ML estimates (not calculations):

CdSe/In0.5625Al0.3125Ga0.125As heterostructure, strained to InP (001)
functional: ML-HSE06 with spin–orbit coupling
remark: this method failed a lab check
conduction band offset ΔEc (positive if lower in CdSe): 0.4 eV

MgS0.5Te0.5/MgS0.4375Te0.5625 on AlSb(001)
functional: ML-HSE06 with spin–orbit coupling
remark: this method failed a lab check
conduction band offset ΔEc (positive if lower in MgS0.5Te0.5): 0.0 eV